Output of a DFT surrogate for possibly hypothetical materials (not first-principles results)

| crystal | space group | method | remark | result |
|---|---|---|---|---|
| In5Bi3O12 | P-1 | ML-HSE06 | - | predicted band gap 3.68 eV |
| amorphous Zr96Fe2Si2 oxide | - | ML-r2SCAN | a learned potential made the glass | static dielectric constant 23.7 |